Surrogate-model predictions

HfO2 [P21/c, monoclinic], Fe_i diffusion, monoclinic, q=+2; ML-r2SCAN; migration barrier 3.46 eV
4H-SiC [P63mc, hexagonal], beryllium–scandium complex (Be_i–Sc_Si); surrogate HSE06; pairing energy (E_F at midgap, energy cost of separating the pair) 1.96 eV
monoclinic ZrO2 [P21/c, monoclinic], vacancy–aluminum complex (VZr–AlZr); surrogate HSE06 (remark: shallow levels aren't counted); acceptor level (0/−) above E_v 1.21 eV
alpha-quartz SiO2 [P3221, trigonal], potassium–boron complex (KSi–BSi); ML-estimated HSE06 (remark: shallow levels aren't counted); double donor level (2+/+) above E_v 0.21 eV
wurtzite AlN [P63mc], As on N's site next to Hf on Al's site; estimated HSE06; pairing energy (neutral defects, energy cost of separating the pair) 0.42 eV
BN [F-43m], S on N's site next to interstitial F; surrogate HSE06; pairing energy (S_N^{+} + F_i^{+} → (S_N-F_i)^{2+}, energy cost of separating the pair) -0.45 eV
monoclinic Ga2O3, vacancy–scandium complex (VO–ScGa); ML-estimated HSE06; pairing energy (Sc_Ga^{0} + V_O^{0} → (Sc_Ga-V_O)^{0}, energy cost of separating the pair) -0.17 eV
α-Al2O3 [R-3c], Nb on Al's site next to interstitial Cu; ML-predicted HSE06; pairing energy (Nb_Al^{0} + Cu_i^{-} → (Nb_Al-Cu_i)^{-}, energy cost of separating the pair) 1.96 eV
GaAs [F-43m, cubic], Zr_i diffusion, zinc-blende, q=0; estimated r2SCAN; migration barrier 1.71 eV
molybdenite (MoS2) [P63/mmc, hexagonal], nickel–chlorine complex (Ni_i–Cl_S); ML-estimated HSE06; pairing energy (Cl_S^{0} + Ni_i^{0} + e⁻ → (Cl_S-Ni_i)^{-}, energy cost of separating the pair) 0.1 eV
hexagonal La2O3 [P-3m1, trigonal], nitrogen–iron complex (NO–FeLa); ML-estimated HSE06 (remark: shallow levels aren't counted); transition level (3−/4−) above E_v 5 eV
diamond cubic Si [Fd-3m], F on Si's site next to Sb on Si's site; ML-predicted HSE06; pairing energy (neutral defects, energy cost of separating the pair) 1.78 eV
periclase (MgO), complex of the vanadium interstitial and a germanium-on-magnesium substitution; surrogate HSE06; pairing energy (Ge_Mg^{0} + vanadium_i^{+} → (Ge_Mg-vanadium_i)^{+}, energy cost of separating the pair) 1.23 eV
cubic AlAs, nitrogen–sodium complex (N_i–Na_Al); ML-estimated HSE06; pairing energy (neutral defects, energy cost of separating the pair) 1.06 eV
tetragonal SrTiO3 [I4/mcm], Mn on Ti's site next to Sc on Ti's site; estimated HSE06 (remark: shallow levels aren't counted); acceptor level (0/−) above E_v 0.81 eV
GaN [P63mc], Si migration by the interstitial mechanism, wurtzite, charge 0; surrogate HSE06; migration barrier 1.23 eV
bixbyite In2O3 [Ia-3, cubic], titanium–calcium complex (TiIn–CaIn); ML-predicted HSE06; pairing energy (Ca_In^{0} + Ti_In^{+} → (Ca_In-Ti_In)^{+}, energy cost of separating the pair) 0.33 eV
BeO [P63mc], Fe migration by the interstitial mechanism, wurtzite, charge +3; ML-HSE06; migration barrier 1.53 eV
ZrSiO4 [I41/amd, tetragonal], sodium–scandium complex (Na_i–Sc_Zr); ML-predicted HSE06; pairing energy (Sc_Zr^{-} + Na_i^{-} → (Sc_Zr-Na_i)^{2-}, energy cost of separating the pair) -0.08 eV
cuprite (Cu2O), cadmium–cadmium complex (CdCu–CdCu); ML-HSE06; pairing energy (neutral defects, energy cost of separating the pair) 0.55 eV
wurtzite ZnO, vacancy–carbon complex (VZn–CO); surrogate HSE06 (remark: shallow levels aren't counted); transition level (2+/0) above E_v 1.56 eV
zinc-blende CdTe, vacancy–lanthanum complex (VCd–LaCd); ML-estimated HSE06; pairing energy (La_Cd^{+} + V_Cd^{2-} → (La_Cd-V_Cd)^{-}, energy cost of separating the pair) 0.75 eV
ordered Hf0.5Zr0.5O2 [Pc, monoclinic], nitrogen–beryllium complex (NO–BeHf), ordered alloy phase; ML-HSE06; pairing energy (E_F at midgap, energy cost of separating the pair) -0.46 eV
rutile (TiO2), hydrogen–iron complex (H_i–Fe_i); estimated HSE06; pairing energy (neutral defects, energy cost of separating the pair) 0.05 eV
ZnTe [F-43m], Be migration by the interstitial mechanism, zinc-blende, charge +2; ML-r2SCAN; migration barrier 0.55 eV